Calculated results with some random noise added

- wurtzite GaN [P63mc], complex formed by Ge at the Ga position and Zn at the Ga position (GeGa–ZnGa): approximate HSE06 binding energy (positive if they attract) (between neutral defects) 3.16 eV
- diamond cubic Si [Fd-3m], complex formed by C at a substitutional site and Ga at a substitutional site (CSi–GaSi): approximate HSE06 binding energy (positive if they attract) (C_Si(0) + Ga_Si(-1) → C_Si–Ga_Si(-1)) 0.63 eV
- diamond-cubic Ge [Fd-3m], C on Ge's site next to interstitial F: approximate HSE06 binding energy (positive if they attract) (between neutral defects) 0.3 eV
- monoclinic ZrO2, complex formed by Mg at the Zr position and Y at the Zr position (MgZr–YZr): approximate HSE06 binding energy (positive if they attract) (Mg_Zr(-2) + Y_Zr(-1) → Mg_Zr–Y_Zr(-3)) 0.15 eV
- wurtzite ZnO [P63mc], Cu on Zn's site next to N on O's site: approximate HSE06 binding energy (positive if they attract) (between neutral defects) 0.81 eV
- 4H-SiC, complex formed by B at the Si position and a C self-interstitial (B_Si–C_i): approximate HSE06 binding energy (positive if they attract) (B_Si(-1) + C_i(0) → B_Si–C_i(-1)) 1.98 eV
- wurtzite AlN [P63mc], interstitial N next to interstitial N: approximate HSE06 (remark: the host may rearrange around N_i–N_i(-4); N_i–N_i(-4) may not be converged) binding energy (positive if they attract) (N_i(-3) + N_i(-1) → N_i–N_i(-4)) 0 eV
- monoclinic ordered Hf0.5Zr0.5O2 [Pc], complex formed by a Hf vacancy and an interstitial H atom (V_Hf–H_i), an ordered alloy: approximate HSE06 (remark: v_Hf can rearrange into a lower defect) binding energy (positive if they attract) (v_Hf(-2) + H_i(+1) → v_Hf–H_i(-1)) 1.84 eV